Estimated by a model fitted to DFT

* monoclinic HfO$_{2}$ [P2$_{1}$/c, no. 14], chromium-cobalt pair (Cr$_{i}$–Co$_{i}$): ML-estimated HSE06 binding energy (positive if they attract) (between neutral defects) 0.54 eV
* tetragonal SrTiO3 [I4/mcm], Al on Ti's site next to Li on Ti's site: ML-estimated HSE06 binding energy (positive if they attract) (between neutral defects) 0.79 eV
* InGaZnO4 [P2/m], Ba on Ga's site next to Ca on In's site, an ordered alloy: ML-HSE06 binding energy (positive if they attract) (between neutral defects) 0.95 eV
* wurtzite AlN, vanadium interstitial defect complexed with a lithium atom occupying an aluminum lattice site: ML-estimated HSE06 binding energy (positive if they attract) (Fermi level at the conduction band's bottom) 0.59 eV
* c-Si, beryllium-sulfur pair (Be$_{i}$–S$_{Si}$): ML-estimated HSE06 binding energy (positive if they attract) (S_Si(0) + Be_i(0) → S_Si–Be_i(0)) 1.2 eV
* θ-Al$_{2}$O$_{3}$, iron-copper pair (Fe$_{Al}$–Cu$_{Al}$): surrogate HSE06 binding energy (positive if they attract) (Fermi level at mid-gap) 0.32 eV
* ordered Hf$_{0.5}$Zr$_{0.5}$O$_{2}$ [Pc, no. 7], sodium-fluorine pair (Na$_{Hf}$–F$_{O}$), ordered alloy: ML-estimated HSE06 binding energy (positive if they attract) (F_O(+1) + Na_Hf(-3) → F_O–Na_Hf(-2)) 1.12 eV
* wurtzite GaN [P63mc], Fe on Ga's site next to Mn on Ga's site: ML-estimated HSE06 binding energy (positive if they attract) (Fe_Ga(0) + Mn_Ga(+1) → Fe_Ga–Mn_Ga(+1)) 0.28 eV
* 4H-SiC [P6$_{3}$mc, no. 186], chromium-titanium pair (Cr$_{i}$–Ti$_{C}$): surrogate HSE06 binding energy (positive if they attract) (Ti_C(0) + Cr_i(+2) → Ti_C–Cr_i(+2)) 1.04 eV
* α-quartz GeO$_{2}$ [P3$_{1}$21, no. 152], potassium-strontium pair (K$_{i}$–Sr$_{Ge}$): surrogate HSE06 binding energy (positive if they attract) (between neutral defects) 4.87 eV
* rutile TiO2 [P42/mnm], Si on Ti's site next to Sr on Ti's site: ML-estimated HSE06 binding energy (positive if they attract) (Si_Ti(0) + Sr_Ti(-2) → Si_Ti–Sr_Ti(-2)) 0.29 eV
* β-Si$_{3}$N$_{4}$, tin-cadmium pair (Sn$_{Si}$–Cd$_{Si}$): ML-HSE06 binding energy (positive if they attract) (Cd_Si(-1) + Sn_Si(0) → Cd_Si–Sn_Si(-1)) 0.04 eV
* A-La$_{2}$O$_{3}$, carbon-carbon pair (C$_{O}$–C$_{La}$): ML-estimated HSE06 binding energy (positive if they attract) (C_La(+1) + C_O(0) → C_La–C_O(+1)) 3 eV
* monoclinic ZrO$_{2}$ [P2$_{1}$/c, no. 14], chromium-strontium pair (Cr$_{i}$–Sr$_{Zr}$): ML-estimated HSE06 binding energy (positive if they attract) (Fermi level at mid-gap) 1.25 eV
* BN [F-43m], Ti on B's site next to Y on B's site: estimated HSE06 binding energy (positive if they attract) (between neutral defects) 0.48 eV
* wurtzite ZnO [P6$_{3}$mc, no. 186], zinc-copper pair (Zn$_{i}$–Cu$_{i}$): surrogate HSE06 binding energy (positive if they attract) (Cu_i(+2) + Zn_i(+2) → Cu_i–Zn_i(+4)) -1.49 eV
* α-quartz SiO2 [P3221], F on O's site next to interstitial K: ML-estimated HSE06 binding energy (positive if they attract) (F_O(+1) + K_i(+1) → F_O–K_i(+2)) -0.86 eV
* diamond-cubic Ge [Fd-3m], In on Ge's site next to Zn on Ge's site: surrogate HSE06 binding energy (positive if they attract) (In_Ge(-1) + Zn_Ge(-2) + 2 h⁺ → In_Ge–Zn_Ge(-1)) 0.06 eV
* CuAu-type In$_{0.5}$Ga$_{0.5}$As, nitrogen-lithium pair (N$_{As}$–Li$_{Ga}$), ordered alloy: ML-HSE06 binding energy (positive if they attract) (Li_Ga(-1) + N_As(0) → Li_Ga–N_As(-1)) 0.67 eV
* cubic Y2O3 [Ia-3], Ga on O's site next to Ta on Y's site: ML-predicted HSE06 binding energy (positive if they attract) (Ga_O(+3) + Ta_Y(+2) → Ga_O–Ta_Y(+5)) -0.67 eV
* bixbyite In$_{2}$O$_{3}$, oxygen-carbon pair (O$_{i}$–C$_{O}$): ML-HSE06 binding energy (positive if they attract) (Fermi level at the conduction band's bottom) 3.56 eV
* diamond (C), sodium-scandium pair (Na$_{i}$–Sc$_{C}$): ML-predicted HSE06 binding energy (positive if they attract) (Sc_C(-1) + Na_i(+1) → Sc_C–Na_i(0)) 1.9 eV
* MgO [Fm$\bar{3}$m, no. 225], selenium-nitrogen pair (Se$_{O}$–N$_{O}$): ML-estimated HSE06 binding energy (positive if they attract) (Fermi level at the valence band's top) 0.21 eV
* cubic CeO$_{2}$, silicon-sodium pair (Si$_{Ce}$–Na$_{Ce}$): ML-predicted HSE06 binding energy (positive if they attract) (Na_Ce(-3) + Si_Ce(0) → Na_Ce–Si_Ce(-3)) 0.57 eV